Provenance: each value below was estimated by a machine-learned model emulating the named method, and none was calculated or measured. Some random noise has been added.

Result for a film of Ta(110) on YF$_3$(111) with a sheet density of 1.2e15 H atoms per cm² at the interface (remark: not checked against measurements), ML-predicted r²SCAN level, relaxed work of separation (impurity left on the energetically preferred surface): 0.1 J/m2.
The ML-predicted r²SCAN prediction for the relaxed adhesion energy (work per area to split the interface, minimized over which surface keeps the impurity) of Ir(111) on Al-ended Ti$_3$AlC$_2$(0001) with 7.0 atoms/nm² of O trapped beneath the film (remark: not checked against measurements) is 3.9 J/m2.
ML-predicted r²SCAN puts the impurity-modified work of separation for a film of Au(111) on Nb$_2$O$_5$(111) with 5.0 atoms/nm² of S at the interface (remark: not checked against measurements) at 0.15 J/m2.
For a system consisting of an overlayer of Au(001) on baddeleyite-type HfO$_2$($\bar{1}$11) with B at 8.0 atoms per nm² at the buried interface (remark: not checked against measurements), the ML-predicted r²SCAN separation energy per unit area (after relaxation, impurity kept on the side that minimizes the energy) is 1.0 J/m2.
ML-predicted r²SCAN relaxed separation energy per unit area for Zn(0001) in contact with LiCl(001) across an interface containing F at an areal density of 6.6 nm^-2 (remark: not checked against measurements): 0.37 J/m2.
Turning to β-silicon nitride-type Si$_3$N$_4$(10$\bar{1}$0) coated with Pd(111), with 5.7 Cl atoms per square nanometre at the boundary (remark: not checked against measurements), the ML-predicted r²SCAN impurity-modified work of separation amounts to 0.8 J/m2.
